| Formula | Symmetry | System | Theory | Remark | Result |
|---|---|---|---|---|---|
| In0.1875Al0.6875Ga0.125N/Al0.5625Ga0.4375N on GaN(0001) | - | - | ML-HSE06 with spin–orbit coupling | this method failed a lab check | valence band lineup (first layer measured from the second layer) 0.07 eV |
| β-Al$_{0.75}$Ga$_{1.25}$O$_3$/β-Al$_{1.5}$In$_{0.5}$O$_3$ heterojunction, strained to β-Ga$_2$O$_3$ (001) | - | - | an ML model of a dielectric-dependent hybrid with spin–orbit coupling | this method failed a lab check | valence band lineup (first layer measured from the second layer) 0.21 eV |
| GeS(001)/La$_2$Hf$_2$O$_7$(110) junction | - | - | ML-r²SCAN+rVV10 with HSE06 band edges | - | valence band lineup (film measured from the substrate) 2.82 eV |
| a-SiTeLaO$_x$ (Si:Te:La = 55:28:17) | - | - | ML-r²SCAN | a learned potential made the glass | static relative permittivity 10.0 |
| Si$_{0.9}$Sc$_{0.1}$O$_{1.95}$/AlGaAs$_2$ insulator-semiconductor interface | - | - | ML-r²SCAN with hybrid band edges | a learned potential made the glass; this method failed a lab check | conduction band lineup (insulator measured from the semiconductor) 2.90 eV |
| Rb$_2$Mn$_4$Sn$_6$Se$_{11}$ | Imm2, No. 44 | - | ML-HSE | - | optical permittivity ε$_{opt}$ 9.7 |
| Sr$_2$Rh$_7$As$_{24}$ | R$\bar{3}$, No. 148 | - | ML-DFT-LDA | - | bulk modulus B 126 GPa |
| Fm-3m Na2Se(111) on R-3c Fe2O3(0001) | - | - | ML-r²SCAN+rVV10 with HSE06 band edges | - | valence band lineup (film measured from the substrate) 0.34 eV |
| Ba$_5$AuTa$_{24}$O$_{66}$ | C2, No. 5 | - | ML-r²SCAN | without LO-TO splitting | maximum zone-center phonon frequency (no LO-TO splitting) 957 cm⁻¹ |
| Li$_4$Pb$_3$Ni$_3$Nb$_2$O$_{16}$ | C2/m, No. 12 | - | ML-r²SCAN+U | - | bulk modulus B 115 GPa |
| strontium carbodiimide (SrCN$_2$) | R$\bar{3}$m, No. 166 | Y$_{Sr}$ center | ML-HSE | further charges may be stable | E(+1/0) - E$_{VBM}$ 4.07 eV |
| Sb in Cu at 850 K | - | - | ML-r²SCAN | - | intergranular segregation free energy -0.71 eV |